- AlBiO3 in No. 62, (010) facet: an ML model of the study of adsorption in HSE06+D4 (starting from r2SCAN's structures) adsorption energy of F by HSE06+D4 0.83 eV
- Bi4As4O11S in No. 7: ML-r²SCAN electronic permittivity by r2SCAN 5.35
- TaLi2O3 in No. 11, interstitial O, under the most favorable growth conditions for the defect: ML-r2SCAN with HSE06 band edges (remark: further charges may be stable) formation energy with Fermi level in mid gap 1.47 eV
- monolayer SnS2 on ZrC(100): ML-r2SCAN+rVV10 with HSE06 band edges (remark: this method failed a lab check) electron barrier 0.14 eV
- Ni3B deposited on Ge (111): ML-r2SCAN with HSE06 band edges (remark: this method failed a lab check) electron barrier 0.62 eV
- monolayer antimonene on VN(100): ML-r2SCAN+rVV10 unrelaxed work of separation 0.56 J/m²
- NbTl3Se2S2 in No. 14: ML-r2SCAN+rVV10 (remark: without LO-TO splitting) highest zone-center phonon frequency 415 cm⁻¹
- amorphous Ta27P73: ML-r2SCAN+rVV10 (remark: a learned potential made the glass) formation energy -0.42 eV/atom
- Cs2B20H3F5 in No. 2: ML-r2SCAN+rVV10 hole mass 1.81 m_e
- amorphous Sb22As22Sn11Te45: ML-r2SCAN+rVV10 (remark: a learned potential made the glass) density 5.81 g/cm³
- Pnma LaBO3(011) on Pbca PdSe2(001): ML-r2SCAN+rVV10 with HSE06 band edges valence offset (film less substrate) -1.21 eV
- Si0.54Hf0.29Al0.17O1.915 glass: ML-r2SCAN with HSE06's shift (remark: a learned potential made the glass; this method failed a lab check) predicted Tauc gap 6.16 eV
- Cu2Co(AsO4)2 in P-1: ML-r2SCAN+U and HSE06 electronic permittivity 3.63
- Zn6AuIr5 in No. 71, (011) facet: ML-r²SCAN surface energy 1.85 J/m²
- SnIr2ZrGe2 in No. 115: ML-HSE predicted band gap 0.00 eV
- PrPt2 (100) on SrN6 (011): ML-r2SCAN+rVV10 with HSE06 band edges (remark: this method failed a lab check; 4f levels left out) electron barrier 1.78 eV